| Crystal | Symmetry | Case | Theory | Remark | Result |
|---|---|---|---|---|---|
| ordered Sr0.8Ca0.2O | P63/mmc | - | ML-r²SCAN | - | estimated band gap 3.74 eV |
| S1 Se1 Si1 | C2/m | F at the Se position, at the defect's most favorable μ limit | ML-r²SCAN+rVV10 with HSE06 band edges | further charges may be stable | formation energy with Fermi level in mid gap 1.79 eV |